Estimated by a model fitted to DFT

With surrogate r2SCAN+rVV10, we obtain for a Ni2Si (101)/LiGa (111) junction a separation work of 1.95 J m-2. With surrogate r2SCAN+rVV10, we obtain for a MnPd (001)/FeB (001) junction a separation work of 4.13 J m-2. Calculations on a Cr2AlC (10-10)/ThP (100) junction with surrogate r2SCAN+rVV10 yield a separation work of 1.64 J m-2. Calculations on Pm-3m ThTe(110) on F-43m CdSe(110) with surrogate r2SCAN+rVV10 (remark: this method failed a lab check: work of separation) yield a separation work of 1.05 J m-2. Calculations on a monoclinic HfO2 (10-1)/CaZn2As2 (10-11) junction with surrogate r2SCAN+rVV10 yield a separation work of 0.96 J m-2. With surrogate r2SCAN+rVV10, we obtain for a NiS (11-20)/MgB2 (10-11) junction a separation work of 1.95 J m-2. With surrogate r2SCAN+rVV10, we obtain for Pd (001)/V-terminated V2AlC (0001) (remark: this method has passed no lab check, and failed one on pairs that react) an ideal work of separation (W_sep) of 5.22 J m-2. With surrogate r2SCAN+rVV10, we obtain for a TiNb3O6 (10-11)/CuPN2 (110) junction a separation work of 1.55 J m-2. Calculations on a ZrRh3 (111)/LaZn5 (0001) junction with surrogate r2SCAN+rVV10 yield a separation work of 3.88 J m-2. With surrogate r2SCAN+rVV10, we obtain for a RbDyO2 (10-14)/AgTcO4 (001) junction a separation work of 0.81 J m-2. Calculations on Pbam Ru5Si3(100) on Fm-3m Rh(111) with surrogate r2SCAN+rVV10 yield a separation work of 4.62 J m-2. Calculations on an YbSi2 (10-11)/HfC (100) junction with surrogate r2SCAN+rVV10 yield a separation work of 1.62 J m-2.